Predictions of a model fitted to DFT for known or invented materials (not simulated directly)

crystal & method & remark & n-type barrier height [eV] \\
\hline
RhTe/c-BN(001) interface & ML-r2SCAN with HSE06 band edges & this method failed a lab check & 3.5 \\
YIr2/In2AsP(001) interface & ML-r2SCAN with HSE06 band edges & this method failed a lab check & -0.2 \\
PdSb/F-terminated diamond(111) interface & ML-r2SCAN with HSE06 band edges & this method failed a lab check & 1.1 \\
La2Ni3 on AlGaN2(0001) & ML-r2SCAN with HSE06 band edges & this method failed a lab check & 0.9 \\
Ni2P/diamond(100) interface & ML-r2SCAN with HSE06 band edges & this method failed a lab check & 4.6 \\
Nb4N5/AlN(0001) interface & ML-r2SCAN with HSE06 band edges & this method failed a lab check & 2.9 \\
Sc2Sb/Ge(110) interface & ML-r2SCAN with HSE06 band edges & this method failed a lab check & 0.5 \\
NiSb2 on CdTe(001) & ML-r2SCAN with HSE06 band edges & this method failed a lab check & 0.6 \\
ScIn3 on Si(001), with segregated Al & ML-r2SCAN with HSE06 band edges & this method failed a lab check & 0.2 \\
PtIn2/O-terminated diamond(100) interface & ML-r2SCAN with HSE06 band edges & this method failed a lab check & 3.3 \\
V2B3 on c-BN(110) & ML-r2SCAN with HSE06 band edges & this method failed a lab check & 3.1 \\
Ca5Ge3/GaN(000-1) interface & ML-r2SCAN with HSE06 band edges & this method failed a lab check & 1.4 \\
CaSi2 on O-terminated diamond(111) & ML-r2SCAN with HSE06 band edges & this method failed a lab check & 3.3 \\
ScSe/AlGaAs2(110) interface & ML-r2SCAN with HSE06 band edges & this method failed a lab check & 1.0 \\
YGa6/Ge(111) interface & ML-r2SCAN with HSE06 band edges & this method failed a lab check & 0.4 \\
V4As3 on AlN(10-10) & ML-r2SCAN with HSE06 band edges & this method failed a lab check & 2.6 \\